Machine-learning estimates, not calculations

[ML-estimated r²SCAN+rVV10] magnesium scandium sulfide (110) [Fd-3m]/calcium pyrotantalate (110) [Fd-3m] interface: interface separation energy = 0.7 J m-2
[ML-estimated r²SCAN+rVV10] niobium nitride (100) [Fm-3m]/PdHg(101) [P4/mmm] interface: interface separation energy = 1.7 J m-2
[ML-estimated r²SCAN+rVV10] terbium arsenide (100) [Fm-3m]/niobium(100) [Im-3m] interface: interface separation energy = 2.5 J m-2
[ML-estimated r²SCAN+rVV10] lutetium(10-10) [P63/mmc]/YIr2(100) [Fd-3m] interface: interface separation energy = 4.5 J m-2
[ML-estimated r²SCAN+rVV10] R-3c Al2O3(01-12) on P2/c ScTaO4(110): interface separation energy = 1.5 J m-2
[ML-estimated r²SCAN+rVV10] F-43m BeTe(110) on Pnma LaLuO3(100): interface separation energy = 1.8 J m-2
[ML-estimated r²SCAN+rVV10] rhodium(111) [Fm-3m]/InGaAs2(100) [P-4m2] [zincblende (110)] interface (remark: this method failed a lab check: work of separation): interface separation energy = 2.9 J m-2
[ML-estimated r²SCAN+rVV10] I4/mmm MoSi2(001) on P-6m2 WN(10-10): interface separation energy = 1.9 J m-2